Surrogate-model predictions

## cubic Nb3Sn(100) deposited on cubic TiIr3(100)
estimated r2SCAN+rVV10 results
separation work: 5.6 J/m²

## tetragonal TaO2(100) deposited on scheelite-type CaZnF4(112)
estimated r2SCAN+rVV10 results
remark: this method failed a lab check: work of separation
separation work: 1.4 J/m²